Compound & Symmetry & Functional & Estimated bandgap energy [eV] \\
\hline
orthorhombic Sr$_2$AsTe & Pna2$_1$, #33 & ML-r2SCAN & 0.98 \\